Compound	Space group	System	Method	Solution energy relative to the elemental solute [eV]
omega-Ti	-	single gold impurity atom	ML-r²SCAN	-0.90
Co	P63/mmc, #194	single tantalum impurity atom	ML-r²SCAN	-0.21
fcc Zn	-	single manganese impurity atom	ML-r²SCAN	-0.03
Ge	P63/mmc, #194	single gold impurity atom	ML-r²SCAN+rVV10	1.06
W	Im-3m	dilute Rh solute	ML-r²SCAN	0.97
Sn	I41/amd	dilute Si solute	ML-r²SCAN	0.95
Cu	Fm-3m	dilute Ga solute	ML-r²SCAN	-0.45